Task: estimate the ML-r2SCAN+rVV10 result for amorphous Sn45Zn30Te13Ni12 oxide (remark: a learned potential made the glass).
Answer: elastic modulus (E) 105 GPa

Q: What does ML-r²SCAN give for a-Ta0.44Lu0.43Al0.13O1.94 (remark: a learned potential made the glass)?
A: The εs is 15.7.

Task: estimate the ML-r²SCAN result for SrLa7Y12Ge16Ir4 [Cm].
Answer: ΔEf -0.99 eV atom⁻¹

Q: What does ML-GGA-PBEsol give for Sc6Co5Zn [Immm]?
A: The G is 59 GPa.

Task: estimate the ML-r²SCAN result for the NaLi10BrF14(100) surface [P-1].
Answer: surface energy γ 0.33 J m-2

Task: estimate the ML-r²SCAN result for a pair of Cu_Mo and Mo_Cu antisite defects in Ca2Cu9Mo3 [C222] (charge: 0).
Answer: total energy change on exchanging the positions of two nearby atoms 0.88 eV

Q: What does ML-r2SCAN with HSE06's shift give for a-La0.55Nb0.45O1.95 (remark: a learned potential made the glass; this method failed a lab check)?
A: The predicted optical band gap (Tauc) is 4.68 eV.

Task: estimate the ML-r2SCAN+rVV10 result for CaCl2(010) [Pnnm] deposited on SiO2(001) [I-42d] (remark: this method failed a lab check).
Answer: work of interfacial separation 1.60 J m-2